Estimated by a model fitted to DFT

According to ML-estimated r²SCAN+rVV10, TiSi$_{2}$(001) (Cmcm) on top of LiBr(100) (remark: this method failed a lab check: work of separation) has an interfacial work of separation of 0.3 J/m2.
According to ML-estimated r²SCAN+rVV10, Pt$_{3}$Si(11$\bar{1}$) on top of SnO$_{2}$(101) (remark: this method failed a lab check: work of separation) has an interfacial work of separation of 2.7 J/m2.
At the ML-estimated r²SCAN+rVV10 level, CaF$_{2}$(111) on top of SrCaSn(001) shows an interfacial work of separation of 0.5 J/m2.
According to ML-estimated r²SCAN+rVV10, Pd$_{2}$B(101) on top of AlGaN$_{2}$(100) [wurtzite (11-20)] (remark: this method failed a lab check: work of separation) has an interfacial work of separation of 2.1 J/m2.